A fitted model's guesses for materials that may not exist (not first-principles results)

Task: estimate the ML-r2SCAN+rVV10 result for BaAu2SnSeTe3 [P1].
Answer: highest zone-center longitudinal optical phonon frequency 218 1/cm

Q: What does ML-r2SCAN+U give for SrFe3O(AsO4)3 [P21/m]?
A: The highest zone-center longitudinal optical phonon frequency is 966 1/cm.

Q: What does ML-r2SCAN meta-GGA give for MgTiN2 [R-3m]?
A: The highest zone-center longitudinal optical phonon frequency is 726 1/cm.

Q: What does ML-r2SCAN meta-GGA give for scandium zirconate [P1]?
A: The highest zone-center longitudinal optical phonon frequency is 757 1/cm.

Q: What does ML-r2SCAN+U give for FeTi4(PO4)6 [R-3]?
A: The highest zone-center longitudinal optical phonon frequency is 1271 1/cm.

Q: What does ML-r2SCAN+rVV10 give for NaTlO [C2/m]?
A: The highest zone-center longitudinal optical phonon frequency is 455 1/cm.

Task: estimate the ML-r2SCAN meta-GGA result for RhV3O9 [C2/c].
Answer: highest zone-center longitudinal optical phonon frequency 1005 1/cm

Q: What does ML-r2SCAN meta-GGA give for Ba2Sr3Sn10O15 [P1]?
A: The highest zone-center longitudinal optical phonon frequency is 668 1/cm.

Task: estimate the ML-r2SCAN meta-GGA result for trimagnesium dinitride [C2/m].
Answer: highest zone-center longitudinal optical phonon frequency 720 1/cm

Task: estimate the ML-r2SCAN meta-GGA result for Sr2InO2Br [P-1].
Answer: highest zone-center longitudinal optical phonon frequency 535 1/cm

Q: What does ML-r2SCAN meta-GGA give for ZnSr2F6 [P42/mnm]?
A: The highest zone-center longitudinal optical phonon frequency is 475 1/cm.

Task: estimate the ML-r2SCAN+rVV10 result for Au2Al2Te3Se [C2].
Answer: highest zone-center longitudinal optical phonon frequency 375 1/cm